Predictions of a model fitted to DFT.

According to ML-r2SCAN with hybrid band edges, the a-Si0.8P0.2O1.3–InAs interface (remark: a learned potential made the glass; this method failed a lab check) has a conduction band lineup (Si0.8P0.2O1.3 measured from InAs) of 5.11 eV.

According to ML-r2SCAN, a (111) slab of tantalum platinum nitride (Ta3PtN) (Cmcm, orthorhombic) has a surface formation energy of 2.50 J/m^2.